1. RhAs3O8 (C2/m): ML-r2SCAN distance to the next valence band 0.300 eV
2. TcLiRbBr$_{6}$ (P-31c, #163): ML-r2SCAN+rVV10 distance to the next valence band 0.000 eV